Learned estimates of DFT results (not calculations).

amorphous Ta54Al38Sc8 oxide by ML-r2SCAN+rVV10 (remark: a learned potential made the glass) → formation energy per atom -3.14 eV atom⁻¹
Li6Ge2O7 (P-42_1m) by ML-r2SCAN meta-GGA → static dielectric constant ε0 7.2